A fitted model's guesses for materials that may not exist

[ML-r2SCAN meta-GGA] Mo₆CaTe₈ in R3̄, V_Te×, Te-rich chemical potentials: formation enthalpy = 2.3 eV
[ML-r2SCAN meta-GGA] Zn₇Ti₃Mg₃Si₇ in Cmcm: plasma energy = 2.6 eV
[ML-r2SCAN meta-GGA] indium phosphide (110) covered by cobalt disilicide: interfacial energy = 1.5 J/m2
[ML-r2SCAN meta-GGA] SrPtF6 in P-31c: B0 = 26 GPa